Surrogate-model predictions

We ran ML-predicted r²SCAN+rVV10 on AuSn4(010) [Ccce] covered by LaPd3(100) [Pm-3m] and found that its work of separation is 2.69 J/m².
When Fm-3m Cu(100) on Pnma NiSi(001) is calculated with ML-predicted r²SCAN+rVV10, the work of separation is 3.2 J/m².
We ran ML-predicted r²SCAN+rVV10 on Pm-3n Nb3Ge(111) on P63/mcm Ti5Si3(0001) and found that its work of separation is 4.43 J/m².
We ran ML-predicted r²SCAN+rVV10 on NaF(100) [Fm-3m] covered by CoSi2(111) [Fm-3m] (remark: this method failed a lab check: work of separation) and found that its work of separation is 0.49 J/m².
When Cr3C2(001) [Pnma] covered by MoB(001) [I4_1/amd] is calculated with ML-predicted r²SCAN+rVV10, the work of separation is 5.08 J/m².
When YGe(111) [Cmcm] covered by Os(0001) [P6_3/mmc] is calculated with ML-predicted r²SCAN+rVV10, the work of separation is 3.2 J/m².
We ran ML-predicted r²SCAN+rVV10 on Sr2NBr(10-14) [R-3m] covered by RbBr(110) [Fm-3m] and found that its work of separation is 0.35 J/m².
When MgPd(110) [Pm-3m] covered by MoO2(010) [P2_1/c] is calculated with ML-predicted r²SCAN+rVV10, the work of separation is 1.74 J/m².
We ran ML-predicted r²SCAN+rVV10 on BaS3(001) [P-42_1m] covered by TiB(001) [Pnma] (remark: this method failed a lab check: work of separation) and found that its work of separation is 2.96 J/m².
We ran ML-predicted r²SCAN+rVV10 on CuAu(101) in contact with zinc blende-structured SiC(110) (remark: this method failed its lab check) and found that its work of separation is 2.51 J/m².
We ran ML-predicted r²SCAN+rVV10 on KAuO2(001) [Pmmm] covered by ZnS(110) [F-43m] and found that its work of separation is 0.24 J/m².
When Nb5N6(10-10) [P6_3/mcm] covered by Pd4Se(001) [P-42_1c] is calculated with ML-predicted r²SCAN+rVV10, the work of separation is 3.65 J/m².